Estimates, from a fitted model

Columns: ML-estimated average volume per atom [Å³]; ML-estimated linear thermal expansion coefficient [×10⁻⁶ K⁻¹]; ML-estimated total thermal conductivity [W/(m K)]; ML-estimated compression modulus [GPa]
Pd2V2O7 | 13.31 7.9 5.5 49
LiZnAs0.6P0.4 | 16.79 16.5 4.80 60
SiH6C2NBr3O | 15.79 29.8 1.15 9
H4C5IClN2 | 14.15 28.7 1.94 11
CdP2H8CN2O5 | 9.99 23.1 0.94 23
BaAg6NH9F3O | 12.29 25.3 0.71 36
DyPdIr0.16Ga1.84 | 18.06 13.7 15.5 110
Cs2Hg0.02Cd0.98Ge3Se8 | 31.3 18.6 0.52 18
RbFe2RuO6 | 13.95 10.0 4.10 90
AlZn(WS4)2 | 21.7 10.4 2.48 44
CsSb3 | 43.1 27.8 0.89 12
P21/c LiSeNO2 | 13.01 33.1 2.00 27
Rb2KEuF6 | 20.2 20.5 1.69 34
Ba3GaSbO3 | 24.3 14.3 1.57 50
indigane | 14.14 24.7 4.84 16
NbNCl8O | 25.2 30.4 0.90 9
CeInSe2O | 22.1 13.9 1.13 68
Pb3Au2 | 24.8 19.6 23.2 62
Rb3Ta2TlSe12 | 29.9 26.1 0.52 19
Pnma GdSc0.8Mg0.2Te2O9 | 12.91 8.6 2.82 120
NdPd2Au | 18.55 13.3 34.8 120
Nb0.53V0.47B2 | 8.45 6.9 76 270
Ca2MnZn2As2O2 | 16.36 15.8 2.28 68
Ge5Rh6Mo2 | 14.37 10.4 5.5 200